Surrogate-model predictions for materials that may not exist.

ML-r²SCAN run on In2AuZnSn2 (P-6m2) finished: rms Fermi velocity = 10.2 ×10⁵ m/s